Estimates, from a fitted model

Columns: ML-estimated index of refraction; ML-estimated shear modulus [GPa]; ML-estimated ΔH_f [eV/atom]; ML-estimated band gap [electronvolts]; ML-estimated thermal conductivity [W/(m K)]
CsCuF3 | 1.56 16.4 -2.37 3.39 1.28
SrMoH4O6 | 1.72 18.2 -1.79 4.19 1.59
MgGeP2 | 2.95 32.9 -0.41 2.08 21.5
ZrBe2Ag2F10 | 1.48 16.9 -3.02 5.34 1.00
ZnBi2MoO7 | 2.29 32.1 -1.66 2.90 1.12
LaScSe3 | 3.07 32.1 -2.10 1.33 1.29
RbMn2V2ClO11 | 2.04 23.4 -1.95 1.60 1.89
P-1 Ca2MgSb2(H2O5)2 | 1.76 51 -2.07 4.47 2.28
Cs2CrTe4 | 2.90 5.7 -0.70 0.70 0.63
PrRhS2O | 3.48 48.3 -1.82 1.09 2.82
SrCS3 | 2.08 14.7 -1.07 3.77 1.01
Sn2CBr2O3 | 2.08 10.5 -1.20 3.19 1.28
Na5Nd3Fe6O16 | 2.19 58 -2.30 2.05 3.97
Cu4N6O19 | 1.67 10.8 -0.37 3.28 2.59
P5NiH20NO22 | 1.51 17.6 -1.52 5.23 1.82
Sr3Al16O27 | 1.63 53 -3.47 6.36 4.88
Fm-3m CdBa2F6 | 1.51 27.6 -3.57 7.31 1.93
CsGa(SO4)2 | 1.57 22.0 -1.88 6.68 2.17
Fm-3m Rb2CsGaF6 | 1.42 14.7 -3.07 8.64 1.07
VCoSbO6 | 2.37 72 -1.84 1.47 4.19
RbFeBr3 | 1.82 7.7 -1.34 2.84 0.81
Cd0.986Se0.755Sb0.2331As0.0259 | 2.78 16.0 -0.53 1.03 2.33
strontium nitride | 2.64 27.1 -0.70 0.99 2.41
BaPbClF3 | 1.78 20.5 -2.99 5.08 0.76
NH4HgF0.15Cl2.85 | 1.76 7.1 -0.66 3.82 0.61
SrAl2CuSO8 | 1.62 31.9 -2.55 3.24 2.35
Cd0.97Hg0.03S | 2.36 17.5 -0.76 2.30 7.2
CuH4Pb2(ClS2)2 | 2.32 11.5 -0.51 1.85 0.81
Sn2CO3Cl2 | 1.95 10.8 -1.31 3.59 1.43
SmTlSe2 | 2.95 22.5 -1.52 1.48 1.04
SrGe2(TaO4)2 | 2.24 57 -2.61 3.22 1.46
NaAuC2N2 | 1.75 10.1 0.10 3.36 2.02